Estimates, from a fitted model

# ML-estimated band gap [eV]; ML-estimated shear modulus [GPa]
CsAlTe2 is 2.76 6.2
Dy4GaBS9 is 2.62 35
BaHf0.78Ti0.22O3 is 3.82 100
GaSn0.4Zn5.6O8 is 3.05 49
Nb2P0.2Ta0.8Se10 is 0.94 18
BaC2Br2O2 is 4.21 7.9
Sr2YTe5Co is 0.49 19
SnGa2O3F2 is 3.60 40
La8Bi2S15 is 1.66 34
Cd3Ag0.85Cu0.15PS6 is 2.43 18
Ga4Cu2Se7 is 1.61 28
Rb3SrCd5Sb5 is 0.52 14
HfSeO (P4/nmm) is 2.22 61
GaSb0.84P0.16 is 0.80 36
Na3.75Cs0.25MgSi2Se6 is 2.90 15
Sc2Ba2O5 (Ima2) is 4.63 51
Zr0.92Re0.08Br2.87 is 0.81 9
Cd0.01Ga0.99P0.99Se0.01 is 2.28 53
LaZn3P2.85As0.15 is 0.41 42
LiGaB14 (Imma) is 1.85 180
RbSmSiSe4 is 2.60 13
Sr0.47Ca0.53Zn2N2 is 1.75 80
Cu2HgSnO4 is 1.34 28
Li6In11Ge3Se21As3 is 1.77 18